Estimated by a model fitted to DFT

| Compound | Functional | Remark | Work of separation [J/m²] |
|---|---|---|---|
| Pm3̄m HoRh(110) on P6/mmm LaCu₂(101̄1) | ML-r²SCAN+rVV10 | - | 2.41 |
| P6₃/mmc Hf₂S(0001) on Pm3̄m SrHg(110) | ML-r²SCAN+rVV10 | - | 2.09 |
| Pm3̄n V₃Sb(110) on Pnma Ni₂Ge(100) | ML-r²SCAN+rVV10 | - | 4.5 |
| P2₁/m ZrTe₃(101̄) on P3₁21 IrGe₄(0001) | ML-r²SCAN+rVV10 | - | 1.07 |
| Im3̄m V(110) on Pm3̄m ScAl₃(100) | ML-r²SCAN+rVV10 | - | 3.78 |
| Fm3̄m Cu(110) on Pnma Ir₂Si(100) | ML-r²SCAN+rVV10 | - | 4.26 |
| R3̄m NaErS₂(101̄4) on P4₂/mmc PtS(101) | ML-r²SCAN+rVV10 | - | 0.76 |
| Pnma Ni2Si(001) on Fm-3m Rb2Te(111) | ML-r²SCAN+rVV10 | this method failed a lab check: work of separation | 0.7 |
| Fm3̄m DyH₂(110) on Pnma Pt₂Ge₃(100) | ML-r²SCAN+rVV10 | - | 2.12 |
| Pnnm RuAs₂(101) on P4₂/mnm GeO₂(100) | ML-r²SCAN+rVV10 | - | 0.79 |
| Pm-3m KZnF3(100) on P63/mmc WSe2(0001) | ML-r²SCAN+rVV10 | - | 0.38 |
| Re(0001) on Al-ended Nb2AlC(0001) (211 MAX structure) | ML-r²SCAN+rVV10 | this method has passed no lab check, and failed one on pairs that react | 4.44 |
| Fm-3m SrO(100) on P63mc CdSe(11-20) | ML-r²SCAN+rVV10 | - | 0.47 |
| P6₃/mmc PtSn(101̄0) on Pnma PtSi(101) | ML-r²SCAN+rVV10 | - | 1.83 |
| P3̄m1 Sc₂C(011̄1) on P4₂/nmc ZrO₂(001) | ML-r²SCAN+rVV10 | this method failed a lab check: work of separation | 2.13 |
| Pm3̄m NdCd(100) on R3̄m NaTmS₂(101̄4) | ML-r²SCAN+rVV10 | this method failed a lab check: work of separation | 1.76 |